formula  theory  remark  electron barrier [eV]
Ta3Sb/GaAs (110) contact  ML-r2SCAN with HSE06 band edges  this method failed a lab check  0.6